Crystal  Theory  Remark  Result
InₓGa₁₋ₓAs (x = 0.4375)/In₀.₅Al₀.₅As₀.₆₈₇₅Sb₀.₃₁₂₅ heterojunction on In₀.₁₂₅Al₀.₈₇₅Sb(001)  ML-HSE06 with spin–orbit coupling  this method failed a lab check  conduction band lineup (In₀.₅Al₀.₅As₀.₆₈₇₅Sb₀.₃₁₂₅ measured from In₀.₄₃₇₅Ga₀.₅₆₂₅As) 0.67 eV
InAs0.1875P0.8125/ZnS0.625Te0.375 on GaAs(001)  ML-HSE06 with spin–orbit coupling  this method failed a lab check  conduction band lineup (ZnS₀.₆₂₅Te₀.₃₇₅ measured from InAs₀.₁₈₇₅P₀.₈₁₂₅) 0.60 eV
AlₓGa₁₋ₓN (x = 0.375)/In₀.₀₆₂₅Al₀.₈₇₅Ga₀.₀₆₂₅N heterojunction on In₀.₃₁₂₅Al₀.₂₅Ga₀.₄₃₇₅N(101̄0)  ML-HSE06 with spin–orbit coupling  this method failed a lab check  conduction band lineup (In₀.₀₆₂₅Al₀.₈₇₅Ga₀.₀₆₂₅N measured from Al₀.₃₇₅Ga₀.₆₂₅N) 0.40 eV
ZnO/AlₓGa₁₋ₓN (x = 0.9375) heterojunction on Al₀.₁₈₇₅Ga₀.₈₁₂₅N(0001)  ML-HSE06 with spin–orbit coupling  this method failed a lab check  conduction band lineup (Al₀.₉₃₇₅Ga₀.₀₆₂₅N measured from ZnO) 1.61 eV
Si₁₋ₓSnₓ (x = 0.03125)/Ge heterojunction on Si₀.₇₅Ge₀.₂₅(001)  ML-HSE06 with spin–orbit coupling  this method failed a lab check  conduction band lineup (Ge measured from Si₀.₉₆₈₇₅Sn₀.₀₃₁₂₅) 0.49 eV
In0.5Ga0.5As/Cd0.3125Mg0.6875S0.3125Se0.6875 on In0.55Ga0.45As(001)  ML-HSE06 with spin–orbit coupling  this method failed a lab check  conduction band lineup (Cd₀.₃₁₂₅Mg₀.₆₈₇₅S₀.₃₁₂₅Se₀.₆₈₇₅ measured from In₀.₅Ga₀.₅As) 0.66 eV
In₀.₃₁₂₅Al₀.₆₈₇₅As₀.₈₁₂₅P₀.₁₈₇₅/Al₀.₁₈₇₅Ga₀.₈₁₂₅As₀.₇₅P₀.₂₅ heterojunction on InP(001)  ML-HSE06 with spin–orbit coupling  this method failed a lab check  conduction band lineup (Al₀.₁₈₇₅Ga₀.₈₁₂₅As₀.₇₅P₀.₂₅ measured from In₀.₃₁₂₅Al₀.₆₈₇₅As₀.₈₁₂₅P₀.₁₈₇₅) -0.29 eV
In₀.₃₁₂₅Ga₀.₆₈₇₅As₀.₃₁₂₅Sb₀.₆₈₇₅/InSb heterojunction on InSb(001)  ML-HSE06 with spin–orbit coupling  this method failed a lab check  conduction band lineup (InSb measured from In₀.₃₁₂₅Ga₀.₆₈₇₅As₀.₃₁₂₅Sb₀.₆₈₇₅) 0.42 eV
Cd0.8125Mg0.1875Te/CdSe0.125Te0.875 on CdTe(001)  ML-HSE06 with spin–orbit coupling  this method failed a lab check  conduction band lineup (CdSe₀.₁₂₅Te₀.₈₇₅ measured from Cd₀.₈₁₂₅Mg₀.₁₈₇₅Te) -0.31 eV
CdS₁₋ₓTeₓ (x = 0.25)/ZnS₁₋ₓTeₓ (x = 0.8125) heterojunction on In₀.₁₈₇₅Al₀.₈₁₂₅Sb(001)  ML-HSE06 with spin–orbit coupling  this method failed a lab check  conduction band lineup (ZnS₀.₁₈₇₅Te₀.₈₁₂₅ measured from CdS₀.₇₅Te₀.₂₅) 0.82 eV
Al0.5625Ga0.4375Sb/MgSe0.9375Te0.0625 on InP(001)  ML-HSE06 with spin–orbit coupling  this method failed a lab check  conduction band lineup (MgSe₀.₉₃₇₅Te₀.₀₆₂₅ measured from Al₀.₅₆₂₅Ga₀.₄₃₇₅Sb) -0.11 eV
MgS₀.₅₆₂₅Se₀.₃₁₂₅Te₀.₁₂₅/GaP₁₋ₓSbₓ (x = 0.875) heterojunction on GaSb(001)  ML-HSE06 with spin–orbit coupling  this method failed a lab check  conduction band lineup (GaP₀.₁₂₅Sb₀.₈₇₅ measured from MgS₀.₅₆₂₅Se₀.₃₁₂₅Te₀.₁₂₅) -0.47 eV
GaAs₁₋ₓSbₓ (x = 0.8125)/Hg₀.₀₆₂₅Mg₀.₉₃₇₅S₀.₆₈₇₅Te₀.₃₁₂₅ heterojunction on GaAs₀.₅₆₂₅Sb₀.₄₃₇₅(110)  ML-HSE06 with spin–orbit coupling  this method failed a lab check  conduction band lineup (Hg₀.₀₆₂₅Mg₀.₉₃₇₅S₀.₆₈₇₅Te₀.₃₁₂₅ measured from GaAs₀.₁₈₇₅Sb₀.₈₁₂₅) 0.14 eV
Mg0.125Zn0.875O/Al0.75Ga0.25N on ZnO(0001)  ML-HSE06 with spin–orbit coupling  this method failed a lab check  conduction band lineup (Al₀.₇₅Ga₀.₂₅N measured from Mg₀.₁₂₅Zn₀.₈₇₅O) 1.06 eV
In₀.₃₇₅Ga₀.₆₂₅As₀.₈₁₂₅Sb₀.₁₈₇₅/CdSe heterojunction on In₀.₈₇₅Al₀.₁₂₅As(001)  ML-HSE06 with spin–orbit coupling  this method failed a lab check  conduction band lineup (CdSe measured from In₀.₃₇₅Ga₀.₆₂₅As₀.₈₁₂₅Sb₀.₁₈₇₅) 0.06 eV
Zn0.6875Cd0.3125Se/Hg0.1875Zn0.5625Mg0.25Se on GaP(001)  ML-HSE06 with spin–orbit coupling  this method failed a lab check  conduction band lineup (Hg₀.₁₈₇₅Zn₀.₅₆₂₅Mg₀.₂₅Se measured from Zn₀.₆₈₇₅Cd₀.₃₁₂₅Se) -0.10 eV
Al0.1875Ga0.8125P/In0.0625Al0.9375As0.4375P0.5625 on GaAs(001)  ML-HSE06 with spin–orbit coupling  this method failed a lab check  conduction band lineup (In₀.₀₆₂₅Al₀.₉₃₇₅As₀.₄₃₇₅P₀.₅₆₂₅ measured from Al₀.₁₈₇₅Ga₀.₈₁₂₅P) -0.08 eV
Si0.0625Ge0.9375/Si0.90625Sn0.09375 on Si(110)  ML-HSE06 with spin–orbit coupling  this method failed a lab check  conduction band lineup (Si₀.₉₀₆₂₅Sn₀.₀₉₃₇₅ measured from Si₀.₀₆₂₅Ge₀.₉₃₇₅) -0.29 eV
InAs/In₀.₁₈₇₅Al₀.₀₆₂₅Ga₀.₇₅Sb heterojunction on GaSb(001)  ML-HSE06 with spin–orbit coupling  this method failed a lab check  conduction band lineup (In₀.₁₈₇₅Al₀.₀₆₂₅Ga₀.₇₅Sb measured from InAs) 0.87 eV
GaAs₁₋ₓSbₓ (x = 0.375)/AlAs heterojunction on Ge(110)  ML-HSE06 with spin–orbit coupling  this method failed a lab check  conduction band lineup (AlAs measured from GaAs₀.₆₂₅Sb₀.₃₇₅) -0.04 eV
InₓAl₁₋ₓSb (x = 0.1875)/Al₀.₆₂₅Ga₀.₃₇₅As₀.₃₁₂₅Sb₀.₆₈₇₅ heterojunction on AlP₀.₁₈₇₅Sb₀.₈₁₂₅(110)  ML-HSE06 with spin–orbit coupling  this method failed a lab check  conduction band lineup (Al₀.₆₂₅Ga₀.₃₇₅As₀.₃₁₂₅Sb₀.₆₈₇₅ measured from In₀.₁₈₇₅Al₀.₈₁₂₅Sb) 0.10 eV
In0.75Ga0.25As0.4375P0.5625/Al0.4375Ga0.5625As on InP(110)  ML-HSE06 with spin–orbit coupling  this method failed a lab check  conduction band lineup (Al₀.₄₃₇₅Ga₀.₅₆₂₅As measured from In₀.₇₅Ga₀.₂₅As₀.₄₃₇₅P₀.₅₆₂₅) 0.31 eV
Al0.5625Ga0.4375As/Zn0.75Mg0.25Se on GaAs(110)  ML-HSE06 with spin–orbit coupling  this method failed a lab check  conduction band lineup (Zn₀.₇₅Mg₀.₂₅Se measured from Al₀.₅₆₂₅Ga₀.₄₃₇₅As) -0.33 eV
InAs/AlAs₁₋ₓSbₓ (x = 0.5625) heterojunction on In₀.₂₅Al₀.₇₅As(001)  ML-HSE06 with spin–orbit coupling  this method failed a lab check  conduction band lineup (AlAs₀.₄₃₇₅Sb₀.₅₆₂₅ measured from InAs) 0.92 eV